compound, symmetry, theory, bulk elastic modulus [GPa]
monoclinic Ba3NiSb39Rh14, "C2/m, monoclinic", ML-r2SCAN+rVV10, 98
cubic NaAg3TiSe4, "P-43m, cubic", ML-r2SCAN+rVV10, 32
Ba3SnO, Pm-3m, ML-r2SCAN+rVV10, 42
tetragonal Ca5Zn2Al, "I4/mcm, tetragonal", ML-r²SCAN, 30
orthorhombic Fr2ScF5, "Imm2, orthorhombic", ML-r2SCAN+rVV10, 31
orthorhombic Co2NiPt2, "Pmma, orthorhombic", ML-r²SCAN, 227
cubic Mg9Co13Ir8, "Fm-3m, cubic", ML-r²SCAN, 152
tetragonal Ta13SiB3, "I-42m, tetragonal", ML-r²SCAN, 232
tetragonal V3W2, "I4/mmm, tetragonal", ML-r²SCAN, 238
tetragonal CaInSn2, "P4/mmm, tetragonal", ML-r²SCAN, 46
hexagonal Ti6GaCo2, "P-62m, hexagonal", ML-r²SCAN, 139
orthorhombic Ca2Hg2N, "Amm2, orthorhombic", ML-r2SCAN+rVV10, 50
monoclinic Zn3NiO4, "Cm, monoclinic", ML-r2SCAN+U, 149
HfV63N64, Fm-3m, ML-r²SCAN, 311
rhombohedral Ti3TaC4, "R-3m, rhombohedral", ML-r²SCAN, 282
tetragonal In7ZrO4N4, "P4/mmm, tetragonal", ML-GGA-PBEsol, 141
Mn8N5, F-43m, ML-r²SCAN, 114
monoclinic Sr6Ca3Cr2MoO18, "Pm, monoclinic", ML-r2SCAN+U, 78
triclinic Li4Mn3OF11, "P1, triclinic", ML-r2SCAN+U, 53
W3OsC2, P-6m2, ML-r²SCAN, 367
triclinic Rb2Ni(H2P2O7)2·2H2O, "P-1, triclinic", ML-r2SCAN+U, 24
P2AuSiS4, I-42m, ML-r²SCAN, 24
CaLa2Zn33GaSi2, I4/mmm, ML-r²SCAN, 87
orthorhombic Ga4BiSb3, "Cccm, orthorhombic", ML-r²SCAN, 49